Task: estimate the ML-DFT (r2SCAN) result for the (001) surface of ZrAu2 [I4/mmm].
Answer: tensile surface stress τ averaged over in-plane directions 2.86 N/m

Q: What does ML-r²SCAN shifted to the HSE06 gap + SOC give for trigonal Tl₂SnF₆ [P-3m1]?
A: The ordinary-ray index of refraction at a wavelength of 589 nm is 1.76.

Q: What does ML-r²SCAN+rVV10 give for orthorhombic Y₆Ge₂SiTe₃ [Pmm2]?
A: The Debye characteristic temperature is 305 K.

Task: estimate the ML-r²SCAN+U result for trigonal Ba₂SrYFe₂O₉ [P-3m1].
Answer: shear-wave speed c_s 3.54 km s⁻¹

Q: What does ML-r²SCAN+rVV10 give for BaAl2As [P4mm]?
A: The intensity reflection coefficient at 633 nm is 41.9 %.

Q: What does ML-DFT (r2SCAN) give for tetragonal HfNi₄Al₂ [P4₂/mnm]?
A: The mean interband ε″ (800–2500 nm) is 45.2.

Q: What does ML-DFT (r2SCAN) give for rhombohedral BaHfN₂ [R-3m] (calculated at 300 K)?
A: The median τ of heat-carrying phonons is 2.79 ps.

Task: estimate the ML-r²SCAN+rVV10 shifted to the HSE06 gap result for monoclinic VRhF₆ [C2/m].
Answer: optical constant n at 589 nm 2.03

Q: What does ML-DFT (r2SCAN) give for Nb4Rh5Mo [P4/mmm]?
A: The imaginary part of the interband dielectric function at 3 eV is 22.3.

Task: estimate the ML-r²SCAN+U+rVV10 result for monoclinic K₂Pb₃Cl₈ [C2/m] (calculated at 300 K).
Answer: lattice thermal diffusivity 0.56 mm²/s

Q: What does ML-r²SCAN+U give for BaW2O2(P2O7)2 [Pbam]?
A: The Debye temperature from the mean lattice vibrational frequency is 943 K.

Task: estimate the ML-DFT (r2SCAN) result for the (010) monoclinic SrNd₂O₄ surface [P2₁/c].
Answer: tensile surface stress τ averaged over in-plane directions -0.12 N/m

Task: estimate the ML-DFT (r2SCAN) result for the (10-11) hexagonal Mg₂Nb₇Ni₃ surface [P-62m].
Answer: tensile surface stress τ averaged over in-plane directions 1.64 N/m

Task: estimate the ML-r²SCAN+U result for ScMoO4 [Cmmm].
Answer: specific heat capacity at constant volume c_V (T = 298 K) 0.555 J g⁻¹ K⁻¹

Task: estimate the ML-DFT (r2SCAN) result for monoclinic Ba₂Zn₃Ga₅FeCo₃ [Pm].
Answer: L* (CIELAB colour) 77.7

Task: estimate the ML-r²SCAN + SOC result for tetragonal Cs₃InCl₆ [P4₂/m].
Answer: SOC-induced valence-band spin splitting 0.00 meV

Task: estimate the ML-DFT (r2SCAN) result for rhombohedral RhHgIr₃ [R3m].
Answer: spin polarization at the Fermi level -5 %

Task: estimate the ML-r²SCAN+rVV10 with HSE06 band edges result for Ca₂Ge(001) covered by Al₅C₃N(0001).
Answer: CBM of Al₅C₃N relative to Ca₂Ge -0.38 eV

Q: What does ML-r²SCAN+rVV10 give for orthorhombic NiBi₂Sb₂Pd [Amm2]?
A: The saturation magnetic polarisation J_s is 0.019 T.

Task: estimate the ML-r²SCAN+rVV10 result for orthorhombic Cs₂RbScSb₂ [Ibam].
Answer: DOS effective mass m_d* of the conduction band 1.79 m₀

Q: What does ML-DFT (r2SCAN) give for hexagonal HfW₂Sb₄ [P-6m2]?
A: The T_lum (film thickness 10 nm) is 24.4 %.

Q: What does ML-r²SCAN+rVV10 and r²SCAN give for monoclinic CaZnCuSbS₄ [C2/m]?
A: The Frohlich constant for electrons is 1.50.

Task: estimate the ML-r²SCAN+rVV10 and r²SCAN result for TlCd2Cl6 [Pnma].
Answer: averaged LO-phonon energy E_LO 20.5 meV

Task: estimate the ML-DFT (r2SCAN) result for the Va_O⁰ defect in monoclinic In₂Ti₂O₇ [C2/m].
Answer: ΔM_tot per vacancy -0.001 μ_B